Neural-network predictions for real and hypothetical materials.

- Ca5Sn2As6 [Pbam], Ca migration by the vacancy mechanism, charge: 2, path: the easiest: ML-r²SCAN+rVV10 on a learned potential's paths Em 0.58 eV
- tetragonal Sc₂AgSi₂ [P4/mbm], neutral V_Sc, Sc-rich chemical potentials: ML-r2SCAN meta-GGA formation energy 3.53 eV
- largely disordered Ba3Ru on amorphous HfSiO4 with 7 O/nm² between them: ML-r2SCAN meta-GGA (remark: a learned potential made the glass; this method failed a lab check) eWF 3.50 eV
- Ba3Mg2NiO6 [F222]: ML-r2SCAN meta-GGA hole effective mass 7.6 m_0
- interface between a-NdScO₃ and 4H-SiC: ML-r²SCAN with hybrid band edges (remark: a learned potential made the glass; this method failed a lab check; 4f levels left out) conduction band offset (barrier for electrons) 0.19 eV
- monoclinic SrOs₂V₂O₁₁ [Cm]: ML-r²SCAN+U predicted bandgap 0.66 eV
- Li₂O (111) with a Tl (0001) overlayer: ML-r²SCAN+rVV10 (remark: this method failed a lab check) W_sep 0.38 J m-2
- Ir(001) on BaF2(111) (fluorite structure): ML-r²SCAN+rVV10 (remark: this method failed a lab check) W_sep 0.66 J m-2
- Os3IrGaSi3 [R3]: ML-r²SCAN+rVV10 K0 243 GPa
- monoclinic ordered Sn₀.₂₅Si₀.₇₅ [P2/m]: ML-r2SCAN meta-GGA ρ(300 K) 32.8 μΩ-cm
- cubic SrCu₃Zr₄O₁₂ [Im-3]: ML-r2SCAN meta-GGA CBM effective mass 5.2 m_0
- orthorhombic BaMnO₂At [Cmcm]: ML-r²SCAN+U K0 41.1 GPa